Surrogate-model predictions

[ML-estimated r2SCAN+rVV10] Pt(111)/Ta-terminated TaN(10−11) (tungsten carbide type) (remark: this method has passed no lab check, and failed one on pairs that react): work of separation = 5.31 J/m²
[ML-estimated r2SCAN+rVV10] KLaO2(0001) covered by Ag(111) (remark: this method failed a lab check: work of separation): work of separation = 0.39 J/m²
[ML-estimated r2SCAN+rVV10] P21/m NbSe3(001) on R-3m CdCN2(01-12) (remark: this method failed a lab check: work of separation): work of separation = 0.56 J/m²
[ML-estimated r2SCAN+rVV10] Pnma TiSi(001) on Pm-3m YMg(110): work of separation = 2.31 J/m²
[ML-estimated r2SCAN+rVV10] Fddd TiSi2(111) on Pmmn Ag3Sn(100): work of separation = 1.48 J/m²
[ML-estimated r2SCAN+rVV10] Ni3Ge(111) covered by Ca(111): work of separation = 2.57 J/m²
[ML-estimated r2SCAN+rVV10] Pd(110) covered by Ni(111): work of separation = 3.48 J/m²
[ML-estimated r2SCAN+rVV10] Ag2BaS2(0001) covered by CoPt(001) (remark: this method failed a lab check: work of separation): work of separation = 1.61 J/m²
[ML-estimated r2SCAN+rVV10] Gd2BiO2(001) covered by TiGa3(001): work of separation = 2.72 J/m²
[ML-estimated r2SCAN+rVV10] NaN3(01-12) covered by NiSb(10-10) (remark: this method failed a lab check: work of separation): work of separation = 0.24 J/m²
[ML-estimated r2SCAN+rVV10] RbLuS2(10-14) covered by W2C(010) (remark: this method failed a lab check: work of separation): work of separation = 1.39 J/m²
[ML-estimated r2SCAN+rVV10] MoSi2(101) covered by LaBi(100): work of separation = 1.56 J/m²
[ML-estimated r2SCAN+rVV10] hexagonal La(0001) covered by Pb(111): work of separation = 1.74 J/m²
[ML-estimated r2SCAN+rVV10] Pmn21 Cu2CdSiSe4(010) on R-3m SrUO4(01-12): work of separation = 0.66 J/m²
[ML-estimated r2SCAN+rVV10] Cu3VSe4(100) covered by YRh2(100) (remark: this method failed a lab check: work of separation): work of separation = 1.9 J/m²
[ML-estimated r2SCAN+rVV10] V2B3(010) covered by ZrSi(111): work of separation = 3.54 J/m²